- amorphous 68La2O3–32Sc2O3 (mol%): ML-DFT-r2SCAN (remark: a learned potential made the glass) static dielectric constant 25
- TlRh2O4 in P21/m, neutral O vacancy, O-rich: ML-r2SCAN+U formation energy 2.4 eV